Estimates from a network trained on simulations for known or invented materials:

When K on Ba's site in Ba2MgWO6 in Fm-3m is calculated with ML-DD-RSH-CAM (remark: further charges may be stable), the charge-state transition level (0/-) referenced to the VBM is 1.58 eV.
When Pm-3m CoAl(110) on R-3m TlBiS2(10-14) is calculated with ML-r2SCAN+rVV10 with HSE06 band edges (remark: this method failed a lab check), the electron barrier height is -0.38 eV.
We ran ML-r²SCAN on CsK(OH)2 in I4/mcm, no. 140 and found that its high-frequency dielectric constant is 2.53.
We ran ML-HSE06+SOC on CdS/In0.625Ga0.375As0.9375P0.0625 on InP(001) (remark: this method failed a lab check) and found that its E_c(In0.625Ga0.375As0.9375P0.0625) - E_c(CdS) is -0.13 eV.
When Hf2As in Pnnm, no. 58 is calculated with ML-r²SCAN, the compression modulus is 146 GPa.
When melt-quenched amorphous H29B27N20Si24 (1.978 g/cm3) is calculated with ML-r²SCAN (remark: a learned potential made the glass), the ε(0) is 8.6.
When the La3AgSb3 (111) surface in P1, no. 1 is calculated with ML-r²SCAN, the E_vac − E_F is 3.40 eV.
We ran ML-r²SCAN on TbTi12Sn2C6 in Pm-3m, no. 221 and found that its compression modulus is 162 GPa.
We ran ML-HSE on K2W2S7 in C2/c, no. 15 and found that its estimated band gap is 2.28 eV.
We ran ML-r2SCAN+U on the Pu2TiF8 (31-1) surface in C2/m, no. 12 and found that its ionization potential (IP) is 3.98 eV.
We ran ML-r2SCAN+rVV10 on the Fe(110)–monolayer PtSe2 interface and found that its work per unit area to rigidly separate the interface is 1.81 J/m^2.
We ran an ML model of a dielectric-dependent hybrid+SOC on CaSnO3/PbSnO3 on BiScO3(001) (remark: this method failed a lab check) and found that its E_c(PbSnO3) - E_c(CaSnO3) is -0.34 eV.
When Sr3Si6O9N4 in P3, no. 143 is calculated with ML-DD-RSH-CAM with spin-orbit coupling, the estimated band gap is 7.71 eV.
We ran ML-r2SCAN on a learned potential's paths on Ca vacancy hopping in CaRu2Cd2 in I4/mmm, no. 139 (path: the easiest) and found that its migration energy is 1.38 eV.
We ran ML-r2SCAN with hybrid band edges on a GaAs channel with an amorphous Zr0.8Ta0.2O2.1 dielectric (remark: a learned potential made the glass; this method failed a lab check) and found that its conduction band offset (CBO, barrier for electrons) is 1.44 eV.
We ran ML-r2SCAN with HSE06 band edges on a Sc_i center in ScBi3O6 in R-3, no. 148 (under the most favorable growth conditions for the defect) (remark: further charges may be stable) and found that its E_form (E_F at midgap) is 2.43 eV.